Calculated results with some random noise added

zirconium orthosilicate (space group I41/amd), interstitial Pt diffusion, zircon-type, neutral
functional: approximate DFT-r2SCAN
Em along [0 0 1]: 0.72 eV

beryllia (space group P63mc), interstitial P diffusion, wurtzite, -1 charge state
functional: approximate DFT-HSE06
migration barrier in all three dimensions: 1.34 eV

zinc(II) selenide (space group F-43m), interstitial Sn diffusion, zinc-blende, neutral
functional: approximate DFT-HSE06
migration barrier in all three dimensions: 0.39 eV

Ti (space group P63/mmc), Mn migration by the vacancy mechanism, hcp, on Ti's site, paired with a vacancy of Ti
functional: approximate DFT-r2SCAN
migration barrier in the (0 0 1) plane: 0.66 eV

molybdenum(IV) sulfide (space group P63/mmc), interstitial In diffusion, bulk 2H, +1 charge state
functional: approximate DFT-r2SCAN
remark: r2SCAN's barrier changed by -0.25 eV from the smaller supercell to the larger, so it may not be converged in the cell's size
migration barrier in the (0 0 1) plane: 1.45 eV

germanium (space group Fd-3m), interstitial Pd diffusion, diamond-cubic, neutral
functional: approximate DFT-r2SCAN
migration barrier in all three dimensions: 0.82 eV

carbon (space group Fd-3m), interstitial vanadium diffusion, diamond-cubic, +1 charge state
functional: approximate DFT-r2SCAN
migration barrier in all three dimensions: 3.31 eV

Y2O3 (space group Ia-3), Pd migration by the interstitial mechanism, bixbyite, charge +2, unpaired electrons: 2
functional: approximate DFT-r2SCAN
remark: If the spin changes on the way, to 0 unpaired electrons, the barrier in r2SCAN could be as low as 1.27 eV; If the spin changes on the way, to 0 unpaired electrons, the barrier in HSE06 could be as low as 1.28 eV
migration barrier in all three dimensions: 1.65 eV

silicon dioxide (space group P3221), interstitial Al diffusion, α-quartz, +3 charge state
functional: approximate DFT-r2SCAN
Em along [0 0 1]: 0.14 eV

CaF2 (space group Fm-3m), Ni migration by the vacancy mechanism, fluorite-type, on Ca's site, paired with a vacancy of Ca, charge -2, unpaired electrons: 2
functional: approximate DFT-r2SCAN
migration barrier in all three dimensions: 1.61 eV

ordered Si0.5Ge0.5 (space group F-43m), interstitial Ar diffusion, ordered zinc-blende, neutral
functional: approximate DFT-r2SCAN
migration barrier in all three dimensions: 1.53 eV

aluminum nitride (space group P63mc), interstitial Ni diffusion, wurtzite, neutral
functional: approximate DFT-r2SCAN
migration barrier in the (0 0 1) plane: 0.99 eV